Surrogate-model predictions

- Zn(0001)/B-ended HfB2(0001) interface: ML-r2SCAN+rVV10 (remark: this method has passed no lab check, and failed one on pairs that react) work of separation 2.32 J/m²
- Im-3m Na(100) on Pm-3m RuAl(100): ML-r2SCAN+rVV10 work of separation 1.8 J/m²
- Ba(110)/polar orthorhombic hafnia-structured ZrO2(100) interface: ML-r2SCAN+rVV10 (remark: this method failed a lab check: a work of adhesion's change between two substrates) work of separation 1.4 J/m²
- Pnma GeS(001) on F-43m ZnTe(110): ML-r2SCAN+rVV10 work of separation 0.28 J/m²
- AuSn(10-11)/LaH2(110) interface: ML-r2SCAN+rVV10 work of separation 1.88 J/m²
- PdCoO2(0001)/MgPSe3(0001) interface: ML-r2SCAN+rVV10 (remark: this method failed a lab check: work of separation) work of separation 2.28 J/m²
- Ta3Al2C(100)/Pb3O4(100) interface: ML-r2SCAN+rVV10 (remark: this method failed a lab check: work of separation) work of separation 3.87 J/m²
- Cmc21 Si2N2O(100) on R-3m Ba3P2O8(0001): ML-r2SCAN+rVV10 work of separation 0.79 J/m²
- ScPd3(110)/Mo3Si(110) interface: ML-r2SCAN+rVV10 work of separation 4.5 J/m²
- MgPd(110)/RhTe(10-10) interface: ML-r2SCAN+rVV10 work of separation 1.45 J/m²
- Be(0001)/Ti-ended Ti3SiC2(0001) interface: ML-r2SCAN+rVV10 (remark: this method has passed no lab check, and failed one on pairs that react) work of separation 4.3 J/m²
- Zn(0001)/CoSi2(110) interface: ML-r2SCAN+rVV10 (remark: this method has passed no lab check, and failed one on pairs that react) work of separation 2.07 J/m²
- P-3m1 Ag2F(01-11) on Pbcn Mo2C(111): ML-r2SCAN+rVV10 work of separation 2.8 J/m²
- Zr5Al3C(0001)/hexagonal CdSe(0001)A interface: ML-r2SCAN+rVV10 (remark: this method failed a lab check: work of separation) work of separation 1.95 J/m²
- I41/amd Mo2N(101) on P-3m1 Ni2In3(10-10): ML-r2SCAN+rVV10 work of separation 4.33 J/m²
- Ag(001)/ScPO4(100) interface: ML-r2SCAN+rVV10 (remark: this method failed a lab check: a work of adhesion's change between two substrates) work of separation 0.59 J/m²
- Pbcn W2C(111) on P3221 SiO2(10-10): ML-r2SCAN+rVV10 (remark: this method failed a lab check: work of separation) work of separation 2.78 J/m²
- Pbam PbZrO3(001) on Pbcm CaNb2O4(100): ML-r2SCAN+rVV10 work of separation 1.37 J/m²
- CuPd(110)/WO3(−101) interface: ML-r2SCAN+rVV10 (remark: this method failed a lab check: a work of adhesion's change between two substrates) work of separation 0.7 J/m²
- Sm2O2S(0001)/GaP(111)B interface: ML-r2SCAN+rVV10 work of separation 0.89 J/m²
- hexagonal NbN(10-12)/Pt(100) interface: ML-r2SCAN+rVV10 work of separation 5.49 J/m²
- OsP2(001)/SrGeTeO6(0001) interface: ML-r2SCAN+rVV10 work of separation 0.61 J/m²
- HfSiS(001)/CoGa(110) interface: ML-r2SCAN+rVV10 work of separation 0.89 J/m²
- Y(0001)/TaC(001) interface: ML-r2SCAN+rVV10 (remark: this method has passed no lab check, and failed one on pairs that react) work of separation 2.91 J/m²
- Re(0001)/tetragonal zirconia-structured HfO2(001) interface: ML-r2SCAN+rVV10 (remark: this method failed a lab check: a work of adhesion's change between two substrates) work of separation 1.8 J/m²
- Pcca BiGaO3(010) on Fm-3m PbF2(111): ML-r2SCAN+rVV10 work of separation 0.32 J/m²
- Nb4AlC3(0001)/Al(100) interface: ML-r2SCAN+rVV10 work of separation 4.01 J/m²
- Rb2PbCl6(110)/RuIn3(101) interface: ML-r2SCAN+rVV10 work of separation 1.4 J/m²
- Pnma IrSi(011) on I4/mmm Bi2O2Se(112): ML-r2SCAN+rVV10 (remark: this method failed a lab check: work of separation) work of separation 2.04 J/m²
- R-3m Y2C(0001) on P212121 BaSiO3(001): ML-r2SCAN+rVV10 (remark: this method failed a lab check: work of separation) work of separation 0.74 J/m²
- ferroelectric orthorhombic HfO2(210)/MgNb2O6(100) interface: ML-r2SCAN+rVV10 work of separation 2.23 J/m²
- TiTc(100)/cubic La(111) interface: ML-r2SCAN+rVV10 work of separation 3.78 J/m²